crystal & symmetry & method & result \\
\hline
Y2TiO2N2 & R3m & ML-r²SCAN & hole mass 1.13 m_e \\
Hg6EuScBr12 & P-1, #2 & ML-r²SCAN+rVV10 & hole mass 5.7 m_e \\
FrK2Br3 & P-3m1, #164 & ML-r²SCAN+rVV10 & hole mass 3.4 m_e \\
AuAlSe2 & P42/m, #84 & ML-r²SCAN+rVV10 & hole mass 0.78 m_e \\
Ba2Ge3O8 & P21/c, #14 & ML-r²SCAN & hole mass 15.8 m_e \\
antifluorite Be2C & - & ML-HSE06 with spin-orbit coupling where it matters, averaged at 300 K, over all directions & mean hole mass in HSE06 0.45 mₑ \\
CsTl2AgSnSe3Cl4 & P21/m & ML-r²SCAN+rVV10 & hole mass 1.26 m_e \\
Ba2BiOsO6 & R-3 & ML-r²SCAN & hole mass 1.41 m_e \\
Tl2GeTeO6 & R3, #146 & ML-r²SCAN+rVV10 & hole mass 0.82 m_e \\
NaZr2F11 & Ibam, #72 & ML-r²SCAN & hole mass 9.7 m_e \\
Li4Zn4Br3Cl9 & P21/c & ML-r²SCAN & hole mass 4.9 m_e \\
AuSbSSe & P21 & ML-r²SCAN & hole mass 1.06 m_e \\
C13H9ClI2O2S & P-1, #2 & ML-r²SCAN+rVV10 & hole mass 6.3 m_e \\
Gd6U3W2O24 & P21/c, #14 & ML-r²SCAN & hole mass 5.9 m_e \\
Be2PbF6 & Immm, #71 & ML-r²SCAN & hole mass 2.49 m_e \\
KTl3U3S8 & R-3m, #166 & ML-r²SCAN+rVV10 & hole mass 5.3 m_e \\
KYSe2 & R-3m & ML-r²SCAN+rVV10 & hole mass 0.72 m_e \\
CsBiMgSe3 & Cmcm, #63 & ML-r²SCAN+rVV10 & hole mass 0.87 m_e \\
NpBiS3 & P212121, #19 & ML-r²SCAN+rVV10 & hole mass 7.0 m_e \\
InTe2H4F & P21, #4 & ML-r²SCAN+rVV10 & hole mass 0.86 m_e \\
RbB3O5 & C2/c, #15 & ML-r²SCAN & hole mass 5.6 m_e \\
FeP2AuSe8 & C2/m & ML-r²SCAN+rVV10 & hole mass 1.08 m_e \\
Ca3Ga3N5 & P-1, #2 & ML-r²SCAN & hole mass 1.40 m_e \\
Li4ScUO6 & C2, #5 & ML-r²SCAN & hole mass 48 m_e \\